- K<sub>3</sub>CrH<sub>7</sub>(110) surface (space group P4/mbm), from the bulk band edges: ML-DFT-HSE06 IP 4.32 eV
- BiNaTeS (space group P21/c), (011) surface, from the bulk band edges: ML-DFT-HSE06 IP 4.93 eV
- calcium metaplumbate(100) surface (space group Pnma), from the bulk band edges: ML-DFT-r2SCAN IP 6.73 eV
- Ca<sub>2</sub>Fe(VO<sub>4</sub>)<sub>2</sub>·4H<sub>2</sub>O(-211) surface (space group P-1), from the bulk band edges: ML-DFT-HSE06 IP 5.79 eV
- BaCa16Ag2Ge3P8 (space group P1), (100) surface, from the bulk band edges: ML-DFT-HSE06 IP 3.13 eV
- Na2Pu2O7 (space group C2/m), (001) surface, from the bulk band edges: ML-DFT-r2SCAN IP 5.18 eV
- Ba2ZrS4 (space group Pnma), (013) surface, from the bulk band edges: ML-r2SCAN+rVV10 IP 5.44 eV
- W<sub>6</sub>AsCl<sub>17</sub>(100) surface (space group C2), from the bulk band edges: ML-r2SCAN+U+rVV10 IP 6.69 eV